Machine-learning estimates, not calculations

- Li(111) (Im-3m) grown on CaTi₂O₄(001) (Cmcm): estimated r²SCAN+rVV10 work of separation per unit area 1.4 J/m^2
- Zr₃Al₃C₅(0001) (P6₃/mmc) grown on LuTaO₄(010) (P2/c): estimated r²SCAN+rVV10 (remark: this method failed a lab check: work of separation) work of separation per unit area 1.7 J/m^2
- BN(111)A (F-43m) grown on Mg₂Si(111) (Fm-3m): estimated r²SCAN+rVV10 work of separation per unit area 1.6 J/m^2
- Hf(0001) coating on CaO(110): estimated r²SCAN+rVV10 (remark: this method failed a lab check: a work of adhesion's change between two substrates) interface separation energy 2.1 J/m^2
- Ca(111) coating on Ca-terminated CaSnO₃(010): estimated r²SCAN+rVV10 (remark: this method failed a lab check: a work of adhesion's change between two substrates) interface separation energy 1.3 J/m^2
- Mo₃Ga(110) (Pm-3n) grown on InBi(001) (P4/nmm): estimated r²SCAN+rVV10 work of separation per unit area 2.9 J/m^2
- Ta₅Si₃(110) (I4/mcm) grown on ThN(100) (Fm-3m): estimated r²SCAN+rVV10 work of separation per unit area 2.8 J/m^2
- Co(0001) (P6₃/mmc) grown on AcOCl(001) (P4/nmm): estimated r²SCAN+rVV10 (remark: this method failed a lab check: work of separation) work of separation per unit area 0.6 J/m^2
- Pt(111) (Fm-3m) grown on ZrIr₃(110) (Pm-3m): estimated r²SCAN+rVV10 work of separation per unit area 4.7 J/m^2
- Fd-3m HfMo2(110) on P-4m2 Ga2AsP(100) [zincblende (110)]: estimated r²SCAN+rVV10 (remark: this method failed a lab check: work of separation) work of separation per unit area 3.5 J/m^2
- PdCoO₂(0001) (R-3m) grown on CdS(0001)B (P6₃mc): estimated r²SCAN+rVV10 (remark: this method failed a lab check: work of separation) work of separation per unit area 2.7 J/m^2
- Immm Nb3B4(001) on I-42d CuInSe2(110): estimated r²SCAN+rVV10 (remark: this method failed a lab check: work of separation) work of separation per unit area 2.4 J/m^2